Estimates from a network trained on simulations for possibly hypothetical materials:

[ML-r²SCAN with HSE06 band edges] Ca5Sb3 in contact with GaN(10-10) (remark: this method failed a lab check): barrier height Φ_Bn = 0.85 eV
[ML-HSE] La2Cu18Si5Rh3 (No. 14): predicted band-gap energy = 0.00 eV